Predictions of a model fitted to DFT for possibly hypothetical materials (not first-principles results).

With ML-r2SCAN+U, we obtain for BiFe2SbO8 in P21 a hole eff. mass of 3.8 m_0.
With an ML model of a calculation of effective masses (r2SCAN on HSE06's structure, without spin-orbit coupling), we obtain for Li7LaScGa7S17 in P-1 an average hole effective mass of 1.76 m_0.
Calculations on InGa2As3 in Cmc2_1 with ML-r2SCAN+rVV10 yield a hole eff. mass of 0.44 m_0.
With ML-r2SCAN, we obtain for Sb2(SeO3)3 in P2_1/c a hole eff. mass of 4.2 m_0.
Calculations on Ga2Co3TeS18F10 in P-1 with ML-r2SCAN+rVV10 yield a hole eff. mass of 8.3 m_0.
With ML-r2SCAN+rVV10, we obtain for La3GaSe6 in Cmc21 a hole eff. mass of 1.07 m_0.
Calculations on Si49H26 in P1 with ML-r2SCAN+rVV10 yield a hole eff. mass of 0.86 m_0.
With ML-r2SCAN+rVV10, we obtain for Mo3Te2Se4 in P-6m2 a hole eff. mass of 1.22 m_0.
Calculations on Ni2CdO2BrI in Cm with ML-r2SCAN+rVV10 yield a hole eff. mass of 0.94 m_0.
With ML-r2SCAN+rVV10, we obtain for Rb4AlP4Pd in Cmcm a hole eff. mass of 1.49 m_0.
With ML-r2SCAN, we obtain for CaCu4O3 in P-1 a hole eff. mass of 2.24 m_0.
Calculations on Ge3TcS8F48 in C2/m with ML-r2SCAN+rVV10 yield a hole eff. mass of 46 m_0.